Calculated results with some random noise added

Within approximate HSE06, a complex of carbon on the oxygen site and a nitrogen atom occupying an oxygen site in monoclinic HfO2 (remark: a level of C_O–N_O may be missing) is found to have a CBM-referenced depth of ε(+1/-3) of 2.35 eV.
Within approximate HSE06, a nearest-neighbor pair of Zn in place of one Al atom and substitutional F on the O sublattice in alpha-Al2O3 [R-3c] is found to have a binding energy at E_F = mid-gap of 0.78 eV.
A nearest-neighbor pair of an extra, interstitial N atom and Cl replacing a C atom in 4H-SiC was studied in approximate HSE06 (remark: Cl_C–N_i(+2) is lower with its parts further apart; N_i can rearrange into a lower defect), where its pair binding energy (Cl_C(+2) + N_i(0) → Cl_C–N_i(+2)) equals 1.16 eV.